Surrogate-model predictions

| Formula | Method | Remark | Result |
|---|---|---|---|
| MgPd (100)/AlAs (110) interface | ML-estimated r²SCAN+rVV10 | this method failed a lab check: work of separation | interface separation energy 1.99 J m-2 |
| LiGa (111)/CaMg$_{2}$As$_{2}$ (0001) interface | ML-estimated r²SCAN+rVV10 | this method failed a lab check: work of separation | interface separation energy 1.24 J m-2 |
| MoGe$_{2}$ (001)/InAs (110) interface | ML-estimated r²SCAN+rVV10 | this method failed a lab check: work of separation | interface separation energy 1.94 J m-2 |
| P4/mmm CuAu(110) on P-3m1 SrMg2N2(10-11) | ML-estimated r²SCAN+rVV10 | this method failed a lab check: work of separation | interface separation energy 1.38 J m-2 |
| Hf$_{3}$AlN (010)/Ti$_{2}$O$_{3}$ (0001) interface | ML-estimated r²SCAN+rVV10 | - | interface separation energy 2.98 J m-2 |
| Pnma PdGe(101) on I4/mcm Hf2Ge(211) | ML-estimated r²SCAN+rVV10 | - | interface separation energy 3.03 J m-2 |
| SiSe$_{2}$ (110)/Ba$_{2}$ZrO$_{4}$ (001) interface | ML-estimated r²SCAN+rVV10 | - | interface separation energy 0.25 J m-2 |
| PtP$_{2}$ (110)/LaRhO$_{3}$ (100) interface | ML-estimated r²SCAN+rVV10 | - | interface separation energy 2.5 J m-2 |
| YCu$_{5}$ (10-10)/A15 W (100) interface | ML-estimated r²SCAN+rVV10 | - | interface separation energy 3.88 J m-2 |
| Im-3m Li(110) on Fm-3m BaSe(100) | ML-estimated r²SCAN+rVV10 | this method failed a lab check: work of separation | interface separation energy 0.49 J m-2 |
| Fd-3m ZnGa2O4(111) on P-3m1 Ba3MgNb2O9(0001) | ML-estimated r²SCAN+rVV10 | - | interface separation energy 3.28 J m-2 |
| Cd (0001)/ThNi$_{2}$ (10-11) interface | ML-estimated r²SCAN+rVV10 | - | interface separation energy 1.89 J m-2 |
| Zn (0001)/Y-terminated YB$_{2}$ (0001) interface | ML-estimated r²SCAN+rVV10 | this method has passed no lab check, and failed one on pairs that react | work of interfacial separation per unit area 1.98 J m-2 |
| Cmcm ZrGe2(001) on P-3m1 Sb2Te(0001) | ML-estimated r²SCAN+rVV10 | - | interface separation energy 0.74 J m-2 |
| Pm-3n W(111) on Immm Li2PdO2(001) | ML-estimated r²SCAN+rVV10 | this method failed a lab check: work of separation | interface separation energy 2.32 J m-2 |
| P63/m Si3N4(10-10) on P42/mnm ZnF2(100) | ML-estimated r²SCAN+rVV10 | - | interface separation energy 1.62 J m-2 |